ML estimates for materials that may not exist (not first-principles results).

crystal  space group  method  remark  result
amorphous Nb₀.₇Si₀.₃O₂.₃₅–4H-SiC interface  -  ML-r2SCAN with hybrid band edges  a learned potential made the glass; this method failed a lab check  electron barrier 0.1 eV
CaF₉K₃Zn₂  #164  ML-r2SCAN  -  formation energy -3.1 eV per atom
Au₄La  #87  ML-PBEsol+SOC  -  resistivity at 300 K 25 μΩ cm
cubic SrF₂(110) on a cubic GaSb(100) substrate  -  ML-r2SCAN+rVV10  this method failed a lab check  work of separation 0.5 J/m²